Values estimated by a neural network for real and hypothetical materials (not simulated directly)

We ran ML-r2SCAN+rVV10 on the (010) surface plane of HfSiTe4 (space group Cmc21) and found that its surface energy γ is 0.18 J/m2.
When amorphous Ge22Hf78 is calculated with ML-r2SCAN with HSE06's shift (remark: a learned potential made the glass; this method failed a lab check), the estimated Tauc gap is 2.72 eV.
When the (100) surface plane of YFe10Si2 (space group Immm) is calculated with ML-r²SCAN, the surface energy γ is 2.16 J/m2.
When In and Cu on each other's sites in CuIn3O6 (space group Ia-3) (charge: 0) is calculated with ML-r²SCAN, the E_f (close antisite pair) is 0.28 eV.
We ran ML-HSE on Mg on Ga's site in Cu2GaAlTe4 (space group I-4) (remark: further charges may be stable) and found that its acceptor ionization energy (0/−) is 0.03 eV.
We ran ML-r²SCAN on Si22BPO48 (space group C2) and found that its bulk modulus is 44.4 GPa.
When ordered In0.75Ga0.25Te (space group R3m) is calculated with ML-r2SCAN and r2SCAN+rVV10, the electronic contribution to the dielectric constant is 8.7.
When the crystalline Ru3Ti–a-Al2O3 interface is calculated with ML-r²SCAN (remark: a learned potential made the glass), the unrelaxed interfacial separation energy per unit area is 2.64 J/m2.
We ran an ML model of the study of adsorption in HSE06 (starting from r2SCAN's structures) on the (114) surface of Ti4Fe4Ge7 (space group I4/mmm) and found that its OH adsorption energy (HSE06) is -1.61 eV.
When AgBrF4 (space group I4/mcm) is calculated with ML-r²SCAN, the estimated bandgap energy is 1.43 eV.
When Zr21Nb2Co10Ni3 (space group P2/m) is calculated with ML-r²SCAN, the plasma energy ħω_p is 1.86 eV.
We ran ML-HSE on the (20-21) surface of Rb3W2O9 (space group P63/mmc) (from the bulk band edges) and found that its ionization potential is 6.77 eV.
When a nitrogen dopant on a selenium site in kesterite AgCuZnSnSe4 is calculated with ML-HSE (remark: further charges may be stable), the acceptor ionization energy (0/−) is 0.09 eV.
When the (112) surface plane of Ba2Fe3Cu6Sn2Bi10 (space group P4/nmm) is calculated with an ML model of the study of adsorption in HSE06 (starting from r2SCAN+rVV10's structures), the HSE06 adsorption energy of C is 3.61 eV.
When Ru7Pa5S18 (space group P1) is calculated with ML-r2SCAN+U+rVV10, the bulk modulus is 102 GPa.
When the (001) surface of GaPt (space group C2/m) is calculated with ML-r²SCAN, the work function is 4.53 eV.
We ran ML-r²SCAN on Zr4Ti3Nb4Si7 (space group P63mc) and found that its plasma energy ħω_p is 2.05 eV.
We ran ML-r2SCAN+rVV10 on Ag-Zn amorphous alloy (12 at.% Zn, balance Ag) (remark: a learned potential made the glass) and found that its mass per unit volume is 8.36 g cm⁻³.
We ran ML-r2SCAN on a learned potential's paths on migration of the oxygen vacancy in BiTaO4 (space group P21/c) (ion charge: -2, path: the easiest) and found that its migration barrier is 0.72 eV.
When TaNi2/SiGe(110) is calculated with ML-r2SCAN with HSE06 band edges (remark: this method failed a lab check), the n-SBH is 0.65 eV.
We ran ML-r²SCAN on ZrCO4 (space group P-1) and found that its mh* is 3.6 m_e.
When lanthanum dissolved at low concentration in Te (space group I4/mmm) is calculated with ML-r²SCAN, the heat of solution ΔH_sol from the pure element is -3.46 eV.
When a-Al37.9Mg5.6Ba3.3O28.2N25 is calculated with ML-r2SCAN with HSE06's shift (remark: a learned potential made the glass; this method failed a lab check), the estimated Tauc gap is 4.01 eV.
We ran ML-r²SCAN on Y18Al2GaSe6S9 (space group C2/m) and found that its plasma energy ħω_p is 2.95 eV.